Properties predicted by machine learning for known or invented materials.

orthorhombic SrZrO₃(001) deposited on cubic KMgF₃(100); ML-r2SCAN+rVV10 with HSE06 band edges; valence band lineup (SrZrO₃ measured from KMgF₃): 3.12 eV
Fm-3m Na2O(111) on P63mc PbI2(0001) [4H polytype], fit 2; ML-r2SCAN+rVV10 with HSE06 band edges; valence band lineup (Na₂O measured from PbI₂): 1.78 eV
orthorhombic GeS(001) deposited on rock-salt KI(100), lattice match 2; ML-r2SCAN+rVV10 with HSE06 band edges; valence band lineup (GeS measured from KI): 1.09 eV
cubic ErNiSb(110) deposited on orthorhombic Sr₂SnS₄(100); ML-r2SCAN+rVV10 with HSE06 band edges (remark: 4f levels left out); valence band lineup (ErNiSb measured from Sr₂SnS₄): 2.63 eV